Ta2O5 (Cmcm); ML-PBEsol+U; electronic permittivity: 4.27
CaNbO4 (Pbcn); ML-r²SCAN and HSE06; electronic permittivity: 3.72
InScCu2O4 (P-3m1); ML-r2SCAN; electronic permittivity by r2SCAN: 5.24
TiMnO3 (R-3); ML-HSE06, on the structure from r²SCAN+U; electronic permittivity: 5.02
Cd2YLiTe4 (P-3m1); ML-HSE06; electronic permittivity: 7.22
KBiS2O8 (P21/c); ML-HSE06; electronic permittivity: 2.85
LuSiO3Cl (Pnma); ML-r2SCAN; electronic permittivity: 2.98
IrInLi2S4 (R-3m); ML-r²SCANh; electronic permittivity: 7.20
V3Ca9P3N16 (Pmma); ML-r2SCAN; electronic permittivity by r2SCAN: 5.66
CaF2 (Fm-3m); ML-r2SCAN; electronic permittivity: 2.21
SmAsS4 (C2/c); ML-HSE06; electronic permittivity: 5.37
KSr(SiO3)F (P-6m2); ML-r2SCAN; electronic permittivity: 2.46
HfPd2O6 (C2/m); ML-HSE06; electronic permittivity: 6.36
In2MgTe3S (P1); ML-r²SCAN and r²SCAN+rVV10; electronic permittivity: 7.00
VP2O6 (C2/c); ML-HSE06; electronic permittivity: 2.74
BeSr2F6 (Cmce); ML-HSE06; electronic permittivity: 2.08
KCaYP2O8 (P64); ML-r2SCAN; electronic permittivity: 2.80
Ca4Ti3O10 (Pbca); ML-r2SCAN; electronic permittivity by r2SCAN: 5.12
MgRb6H8 (Fm-3m); ML-r2SCAN; electronic permittivity by r2SCAN: 2.61
InAgSeS (I212121); ML-HSE06; electronic permittivity: 6.45
Ga2MgC2 (P-3m1); ML-HSE06; electronic permittivity: 8.2
Mg(OH)2 (P21/c); ML-r2SCAN; electronic permittivity by r2SCAN: 2.54
W4B4Se11S (P-3m1); ML-r²SCAN and r²SCAN+rVV10; electronic permittivity: 9.8
TiTe2O6 (P21/c); ML-r2SCAN; electronic permittivity: 4.58